Ba3Si2Se7 (space group Pnma) was studied in ML-r2SCAN+rVV10, where its shear modulus μ equals 17.5 GPa.

A neutral N vacancy in Sr4AuN (space group I41/a) (N-rich) was studied in ML-DFT (r2SCAN), where its formation energy E_f equals 1.86 eV.

Within ML-hybrid DFT (HSE06), a missing W atom (v_W) in W2Cs3N5 (space group P-3m1) (remark: further charges may be stable) is found to have a donor level (+1/0) above E_v of 1.78 eV.

Within ML-DFT (r2SCAN), BaPr2NiO5 (space group Pmm2) is found to have an isotopically pure average lattice thermal conductivity at 300 K (r2SCAN, BTE) of 2.23 W/mK.

Within ML-RPBE, the (010) surface of Ca3La2Ge5 (space group Cmcm) is found to have an E_ad of H using RPBE of -0.11 eV.

AlBeZnSbN4 (space group I-4) was studied in ML-DFT (r2SCAN), where its ε_elec from r2SCAN equals 5.52.

Within ML-r2SCAN+U, KMo2OsO6 (space group P6322) is found to have an estimated band gap of 1.41 eV.

Ta(110) on MgO(001) (rock salt structure) was studied in ML-r2SCAN+rVV10 with HSE06 band edges, where its n-type SBH equals 2.67 eV.

PtNi28Al6Nb3 (space group P63/mmc) was studied in ML-DFT (r2SCAN), where its Drude plasma frequency equals 2.09 eV.

Within ML-r2SCAN+rVV10, glassy Ta2O5–WO3–TiO2 (29.9 mol% Ta2O5, 37.7 mol% WO3, 32.5 mol% TiO2) (remark: a learned potential made the glass) is found to have a density (d) of 6.12 g/cm³.

In0.3125Ga0.6875P/In0.5Al0.5P on Cd0.1875Mg0.8125S(110) was studied in ML-HSE06 + SOC (remark: this method failed a lab check), where its conduction-band offset (In0.5Al0.5P minus In0.3125Ga0.6875P) equals 0.04 eV.

Fe3HgF10 (space group P1) was studied in ML-r2SCAN+U, where its formation energy from the elements equals -2.35 eV/atom.

a TiTc(100) contact on KCl(100) was studied in ML-r2SCAN+rVV10 with HSE06 band edges (remark: this method failed a lab check), where its n-type SBH equals 1.28 eV.

In4MgSr5 (space group P4/mmm) was studied in ML-DFT (r2SCAN), where its estimated band gap equals 0.00 eV.

Within ML-DFT (r2SCAN), GaZnW (space group P-3m1) is found to have an estimated band gap of 0.00 eV.

Within ML-DFT (r2SCAN), Hf2ZrIn (space group P3m1) is found to have a ρ(300 K) of 56 μΩ·cm.